These calculated values have been blurred a little, so none is exact

With approximate HSE06, we obtain for Cl at the S position adjacent to Nb at the W position (Cl_S–Nb_W) in tungstenite (WS2) (space group P63/mmc) a binding energy of the complex (E_F = E_v + E_g/2, energy released on pairing) of 0.91 eV. With approximate HSE06, we obtain for Hf on In's site next to Hf on In's site in InGaZnO4 (space group P2/m) (an ordered alloy) a binding energy of the complex (neutral pair from neutral constituents, energy released on pairing) of 0.18 eV. Calculations on a C substitutional adjacent to a N substitutional (C_Ge–N_Ge) in diamond-cubic Ge with approximate HSE06 yield a binding energy of the complex (C_Ge× + N_Ge′ -> (C_Ge–N_Ge)′, energy released on pairing) of 0.53 eV. Calculations on Sb at the Sn position adjacent to Zn at the Sn position (Sb_Sn–Zn_Sn) in rutile SnO2 (space group P42/mnm) with approximate HSE06 yield a binding energy of the complex (Sb_Sn• + Zn_Sn′ -> (Sb_Sn–Zn_Sn)×, energy released on pairing) of 0.76 eV. With approximate HSE06, we obtain for F at the N position adjacent to Si at the Ga position (F_N–Si_Ga) in wurtzite GaN a binding energy of the complex (neutral pair from neutral constituents, energy released on pairing) of -0.09 eV. With approximate HSE06, we obtain for P at the Ge position adjacent to P at the Ge position (P_Ge–P_Ge) in α-quartz GeO2 (space group P3121) a binding energy of the complex (Fermi level at the host's own trapped hole's level, energy released on pairing) of -1.48 eV. Calculations on interstitial H next to interstitial H in θ-Al2O3 (space group C2/m) with approximate HSE06 yield a binding energy of the complex (E_F = E_v + E_g/2, energy released on pairing) of -0.33 eV. With approximate HSE06, we obtain for P at the Si position adjacent to O at an interstitial site (P_Si–O_i) in 4H-SiC (space group P63mc) a binding energy of the complex (P_Si• + O_i′′ -> (P_Si–O_i)′, energy released on pairing) of 0.56 eV. Calculations on La on Sr's site next to a vacancy of Ti in tetragonal SrTiO3 (space group I4/mcm) with approximate HSE06 (remark: sensitive to the host's soft mode; the perfect host can distort, which the reference lacks; La_Sr–v_Ti can rearrange into a lower defect; v_Ti can rearrange into a lower defect) yield a binding energy of the complex (n-type limit, E_F = E_c, energy released on pairing) of 0.65 eV. With approximate HSE06, we obtain for an In substitutional adjacent to a Sb substitutional (In_Si–Sb_Si) in Si-I a binding energy of the complex (neutral pair from neutral constituents, energy released on pairing) of 1.29 eV. With approximate HSE06, we obtain for a vacancy of Ge next to interstitial O in zinc-blende SiGe (space group F-43m) (an ordered alloy) (remark: v_Ge–O_i(-2) can rearrange into a lower defect; the host may rearrange around v_Ge–O_i(-2); v_Ge–O_i can rearrange into a lower defect; v_Ge(-2) can rearrange into a lower defect) a binding energy of the complex (V_Ge′′ + O_i× -> (V_Ge–O_i)′′, energy released on pairing) of 2.41 eV. Calculations on Y at the Ca position adjacent to H at an interstitial site (Y_Ca–H_i) in CaF2 (space group Fm-3m) with approximate HSE06 (remark: the host may rearrange around Y_Ca–H_i(-1)) yield a binding energy of the complex (Y_Ca× + H_i′ -> (Y_Ca–H_i)′, energy released on pairing) of 0.35 eV. With approximate HSE06, we obtain for C on As's site next to Cu on Ga's site in zinc-blende GaAs (space group F-43m) a binding energy of the complex (n-type limit, E_F = E_c, energy released on pairing) of -0.83 eV. Calculations on Be at the Al position adjacent to C at the N position (Be_Al–C_N) in w-AlN with approximate HSE06 yield a binding energy of the complex (Be_Al× + C_N× -> (Be_Al–C_N)×, energy released on pairing) of 0.98 eV. With approximate HSE06, we obtain for O at the S position adjacent to O at the S position (O_S–O_S) in 2H-MoS2 (space group P63/mmc) a binding energy of the complex (O_S× + O_S× -> (O_S–O_S)×, energy released on pairing) of 0.21 eV. Calculations on Cd at the Ga position adjacent to H at an interstitial site (Cd_Ga–H_i) in zinc-blende GaP (space group F-43m) with approximate HSE06 yield a binding energy of the complex (neutral pair from neutral constituents, energy released on pairing) of 3.05 eV. With approximate HSE06, we obtain for Cu at the Zn position adjacent to an O monovacancy (Cu_Zn–V_O) in wurtzite ZnO a binding energy of the complex (neutral pair from neutral constituents, energy released on pairing) of 0.3 eV. Calculations on N at the O position adjacent to F at an interstitial site (N_O–F_i) in m-HfO2 with approximate HSE06 (remark: N_O–F_i(0) can rearrange into a lower defect; N_O–F_i can rearrange into a lower defect; the host may rearrange around F_i(0); F_i can rearrange into a lower defect) yield a binding energy of the complex (neutral pair from neutral constituents, energy released on pairing) of 1.48 eV. Calculations on N at the O position adjacent to an O monovacancy (N_O–V_O) in hexagonal La2O3 (space group P-3m1) with approximate HSE06 (remark: N_O–v_O(+7) has rearranged away from the named sites; N_O–v_O(+7) may not be converged; the host may rearrange around N_O(+5); N_O(+5) may not be converged; a level of N_O–v_O may be missing) yield a binding energy of the complex (N_O••••• + V_O•• -> (N_O–V_O)•••••••, energy released on pairing) of -0.68 eV. Calculations on H at an interstitial site adjacent to H at an interstitial site (H_i–H_i) in romarchite (SnO) with approximate HSE06 yield a binding energy of the complex (H_i• + H_i• + 2 e⁻ -> (H_i–H_i)×, energy released on pairing) of 1.45 eV. With approximate HSE06, we obtain for C at the Si position adjacent to Sn at the Si position (C_Si–Sn_Si) in low quartz (SiO2) a binding energy of the complex (E_F = E_v + E_g/2, energy released on pairing) of 0.47 eV. Calculations on a Zr monovacancy adjacent to H at an interstitial site (V_Zr–H_i) in HfZrO4 (space group Pc) (an ordered alloy) with approximate HSE06 (remark: v_Zr can rearrange into a lower defect) yield a binding energy of the complex (V_Zr′′′′ + H_i• -> (V_Zr–H_i)′′′, energy released on pairing) of 2.1 eV. With approximate HSE06, we obtain for Zr on Y's site next to Zr on Y's site in cubic Y2O3 (space group Ia-3) a binding energy of the complex (Zr_Y′ + Zr_Y′ -> (Zr_Y–Zr_Y)′′, energy released on pairing) of -0.25 eV. Calculations on C at the O position adjacent to Ca at the Ga position (C_O–Ca_Ga) in beta-Ga2O3 with approximate HSE06 (remark: the host may rearrange around C_O–Ca_Ga(+1); the host may rearrange around C_O(+2)) yield a binding energy of the complex (C_O•• + Ca_Ga′ -> (C_O–Ca_Ga)•, energy released on pairing) of 1.28 eV.